Surrogate-model predictions

4H-SiC, nearest-neighbour pair of the Mn_i defect and the V_C defect; ML-predicted HSE06; Fermi-level-dependent binding energy at the conduction band's bottom: 3.32 eV
cubic Y2O3 (Ia-3), Ta on the Y site beside F on the O site; estimated HSE06; binding energy (positive if they attract) (F_O(0) + Ta_Y(0) → F_O–Ta_Y(0)): 0.48 eV
α-Al2O3 (R-3c), Sn_Al-O_i pair; ML-HSE06 (remark: shallow levels aren't counted); thermodynamic -1/-3 level above the valence band: 6.43 eV
diamond-cubic Ge (Fd-3m), As_Ge-Na_i pair; ML-estimated HSE06; neutral complex dissociation energy: 0.11 eV